Estimated by a model fitted to DFT

formula  method  remark  interface separation energy [J/m^2]
P4/mmm NbIr(110) on Fm-3m HgF2(100)  ML-predicted r2SCAN+rVV10  this method failed a lab check: work of separation  4
cubic CdTe(110) covered by hexagonal MoC(10-11)  ML-predicted r2SCAN+rVV10  this method failed a lab check: work of separation  1.4